Estimated by a model fitted to DFT

ML-r2SCAN+rVV10 predicts that Fm-3m NiSi2(111) on P63/mmc Zn(0001) has a work of separation of 1.5 J/m².